Estimates, from a fitted model

For each compound: ML-estimated modulus of elasticity [GPa]; ML-estimated thermal conductivity [W m⁻¹ K⁻¹]; ML-estimated bulk modulus [GPa]; ML-estimated Vickers hardness H_V [GPa]; ML-estimated Debye temperature [K]
TaCr₂SbO₈, 287 6.5 190 13.9 570
CaCl6, 13.0 1.25 10 0.63 170
HfC₀.₉₄₇₇Se₀.₀₁₉₃, 437 33.7 240 27.4 560
O₂Sc, 235 11.3 200 10.4 680
Ti0.54Ta0.38V0.0736Nb0.0064C, 503 21.6 280 36.3 710
V₂OC, 306 19.8 240 12.0 660
TiC₀.₃₃Si₀.₀₀₅₈N₀.₅₇₄₂ [Fm-3m], 458 32.6 270 24.8 890
TaCr₂PO₈, 221 4.44 140 13.3 560
ScNbVPtTaC₅, 327 12.6 260 15.4 500
Al₀.₀₄Ge₀.₉₆Cu₂Se₃, 58 1.57 52 2.57 250
RhAu₄, 105 69 180 1.51 180
Ni₂₃Sn₆, 181 38.5 180 4.08 350
Ti₀.₅₂W₀.₄₈C, 521 34.9 330 30.9 690
Ni₀.₉₅₉Ge₁.₉N₀.₁, 137 21.9 130 6.7 330
Cr₀.₉₉V₀.₀₁, 279 41.4 150 5.6 620
Al₂CaGd₂O₇, 261 2.97 180 12.1 590
BaFe₂As₀.₅P₁.₅, 129 3.26 78 5.1 370